Wherever a method is named below, the value is a machine-learned estimate of what it would give, not a calculation or measurement. Some random noise has been added.

Turning to a defect pair in Ge (Fd-3m) with the Zn_i defect next to a substitutional Fe atom (remark: all defects neutral), the ML-predicted HSE06 binding energy amounts to about 1.9 eV.
[ML-predicted HSE06] The pair binding strength (energy by which the neutral pair lies below its separate neutral constituents) for Sb at a site normally held by Ga directly beside the Si-on-Ga substitution in zinc-blende GaP is about 0.20 eV.
We consider the C interstitial and the Ru_i defect in adjacent positions in the germanium lattice, for which the ML-predicted HSE06 pairing energy (isolated neutral defects minus neutral pair, positive if bound) is 1.8 eV.
The value we adopt for the ML-predicted r2SCAN+rVV10 film-substrate work of separation (including relaxation, with the impurity remaining on the surface where it is more stable) of Pd(001) on Y2O3(110) (bixbyite structure) with a sheet density of 7.6e14 S atoms per cm² trapped beneath the film (remark: this method failed a lab check: a work of adhesion's change between two substrates) is 0.7 J/m².
Density functional theory with ML-predicted HSE06 puts the defect-pair binding energy (all species neutral, positive for attraction) for a single N atom replacing Ge adjacent to the Zr-on-Ge substitution in SiGe, ordered as zinc blende (the real alloy is random) at 2.2 eV.
Next is the defect in Si made by adding interstitial Pd to a vacancy decorated with three Be on adjacent substitutional sites, where ML-predicted HSE06 puts the interstitial detachment energy (cost of moving the added interstitial far from the cluster, all species neutral) at about 2.67 eV.
If ML-predicted r2SCAN is used for an extra Cl atom between lattice sites at the boundary between Ge(110) and a film of Mo3Si (A15) (remark: an idealized interface), the resulting segregation energy (best interface site versus semiconductor bulk, negative values favour pile-up) is about -2.8 eV.
The entry for one vanadium atom in an interstitial position at the boundary between Si(111) and a film of PdH (remark: an idealized interface) records the ML-predicted r2SCAN bulk-to-interface segregation energy as -2.49 eV.
Evaluating the segregation energy (final minus initial energy as the dopant leaves the semiconductor interior for the best interface site) for the Mg_Si substitutional defect at the interface that Si(111) forms with NbPt2 (remark: an idealized interface) with ML-predicted r2SCAN gives -2.4 eV.
Result for interstitial Ag and B substituting for Ge on neighbouring sites in SiGe (F-43m), ML-predicted HSE06 level, pair binding strength (energy by which the neutral pair lies below its separate neutral constituents): about 1.2 eV.
For interstitial Fe added to a cluster of one Te substituted next to a vacancy in Ge (remark: all defects neutral), we find the ML-predicted HSE06 stepwise interstitial binding energy to be about 3.62 eV.
Within ML-predicted HSE06, the binding energy (cost of moving the two defects far apart, all species neutral) for a defect pair in Ge with the Ga-on-Ge substitution next to the O-on-Ge substitution comes to 1.5 eV.
For the pairwise binding energy of one Ru atom in place of a host Te atom next to vanadium substituting for Te in monolayer MoTe2 (remark: all defects neutral), ML-predicted HSE06 yields about 1.2 eV.
The short answer is that the ML-predicted r2SCAN interfacial dopant segregation energy for the Te_Si substitutional defect placed at the IrO2-on-Si(110) interface (remark: an idealized interface) is -4.1 eV.
Here the interface segregation energy (lowest-energy interface site minus semiconductor bulk site) for one Se atom in place of a host Si atom at an interface site in the Au/Si(111) stack (remark: an idealized interface) is given by ML-predicted r2SCAN as -1.9 eV.
Density functional theory with ML-predicted r2SCAN puts the bulk-to-interface transfer energy (dopant energy at the best interface site minus that in the semiconductor) for the Pb/Si(001) heterointerface hosting a substitutional Ge atom (remark: an idealized interface) at -0.4 eV.
In the case of a film of Ag(111) on Mn5Si3-type Ti5Si3(10-10) with Cl at a dose of 1.1e15 cm^-2 at the interface (remark: this method has passed no lab check, and failed one on pairs that react), the relaxed work of adhesion from ML-predicted r2SCAN+rVV10 is 0.9 J/m2.
